Surrogate-model predictions

Compound	Theory	Remark	Result
P6/mmm BaAg5(11-21) on Pm-3m MgAg(100)	ML-predicted r2SCAN+rVV10	-	work of interfacial separation 1.8 J/m²
YGa2 (10-11)/Nb (111) interface	ML-predicted r2SCAN+rVV10	-	work of interfacial separation 3.1 J/m²
Be (0001)/cubic CdS (100) interface	ML-predicted r2SCAN+rVV10	this method failed a lab check: work of separation	work of interfacial separation 1.6 J/m²
Fm-3m LiCl(100) on I-4 ZnGa2Se4(001)	ML-predicted r2SCAN+rVV10	-	work of interfacial separation 0.4 J/m²
Li2S (110)/ZnAl2S4 (110) interface	ML-predicted r2SCAN+rVV10	-	work of interfacial separation 0.6 J/m²
Fddd Ag2SO4(001) on Cm ScAl3N4(010) [wurtzite (11-20)]	ML-predicted r2SCAN+rVV10	-	work of interfacial separation 1.6 J/m²
CoAl (110)/Si2CN4 (100) interface	ML-predicted r2SCAN+rVV10	this method failed a lab check: work of separation	work of interfacial separation 1.6 J/m²
Ta (110) on a CuAl2-structured Ni2B (101) substrate	ML-predicted r2SCAN+rVV10	this method has passed no lab check, and failed one on pairs that react	work of separation (WoS) 4.9 J/m²
Cr2AlC (0001)/LaMg (110) interface	ML-predicted r2SCAN+rVV10	-	work of interfacial separation 3 J/m²
orthorhombic perovskite BaTiO3 (100)/BaZrN2 (001) interface	ML-predicted r2SCAN+rVV10	-	work of interfacial separation 3 J/m²
Bi2Te2S (0001)/CaF2 (110) interface	ML-predicted r2SCAN+rVV10	-	work of interfacial separation 0.3 J/m²
Mo2B (001)/RuS2 (100) interface	ML-predicted r2SCAN+rVV10	this method failed a lab check: work of separation	work of interfacial separation 3.8 J/m²
Sr (111) on a rhenium diboride-structured ReB2 (11−20) substrate	ML-predicted r2SCAN+rVV10	this method has passed no lab check, and failed one on pairs that react	work of separation (WoS) 2.6 J/m²
P-62m Pt2Ge(11-21) on R-3 CaPdF6(01-12)	ML-predicted r2SCAN+rVV10	this method failed a lab check: work of separation	work of interfacial separation 0.9 J/m²
LaPt2 (110)/Mg (0001) interface	ML-predicted r2SCAN+rVV10	-	work of interfacial separation 2.4 J/m²
Cmcm NiB(010) on R-3m RbLaSe2(10-14)	ML-predicted r2SCAN+rVV10	this method failed a lab check: work of separation	work of interfacial separation 0.7 J/m²
Na (110)/Cu3Ge (100) interface	ML-predicted r2SCAN+rVV10	-	work of interfacial separation 1.3 J/m²
Ccce AuSn4(010) on Pnma Ni2Si(101)	ML-predicted r2SCAN+rVV10	-	work of interfacial separation 2.1 J/m²
BaNb4O6 (001)/ZrSe3 (001) interface	ML-predicted r2SCAN+rVV10	this method failed a lab check: work of separation	work of interfacial separation 1 J/m²
V2AlC (0001)/Mo2GaC (0001) interface	ML-predicted r2SCAN+rVV10	-	work of interfacial separation 5.9 J/m²
Al (111)/MoC (11-20) interface	ML-predicted r2SCAN+rVV10	-	work of interfacial separation 3.9 J/m²
Pm-3m VRh3(110) on Fd-3m Si(110)	ML-predicted r2SCAN+rVV10	this method failed a lab check: work of separation	work of interfacial separation 5.2 J/m²
NiS (02-21)/SiGe (110) interface	ML-predicted r2SCAN+rVV10	this method failed a lab check: work of separation	work of interfacial separation 1.9 J/m²
I4/mcm CoSn2(110) on Fm-3m Mg2Ge(110)	ML-predicted r2SCAN+rVV10	this method failed a lab check: work of separation	work of interfacial separation 1.5 J/m²
FePt (001)/Gd2BiO2 (001) interface	ML-predicted r2SCAN+rVV10	-	work of interfacial separation 3.6 J/m²
CaNb2O6 (010)/In2O3 (110) interface	ML-predicted r2SCAN+rVV10	-	work of interfacial separation 1.3 J/m²
Fm-3m Pd(111) on Cmcm Hf3AlN(001)	ML-predicted r2SCAN+rVV10	-	work of interfacial separation 4.8 J/m²
AuSn (0001)/Na2Se (111) interface	ML-predicted r2SCAN+rVV10	this method failed a lab check: work of separation	work of interfacial separation 0.9 J/m²
cubic C (100)/AlN (10-10) interface	ML-predicted r2SCAN+rVV10	-	work of interfacial separation 3.1 J/m²
YB6 (110)/NbTe4 (100) interface	ML-predicted r2SCAN+rVV10	-	work of interfacial separation 1 J/m²
Pnma NiSi(001) on Cmcm Ca3VN3(010)	ML-predicted r2SCAN+rVV10	this method failed a lab check: work of separation	work of interfacial separation 1.9 J/m²
Pt2Si (112)/Bi2MoO6 (100) interface	ML-predicted r2SCAN+rVV10	this method failed a lab check: work of separation	work of interfacial separation 1 J/m²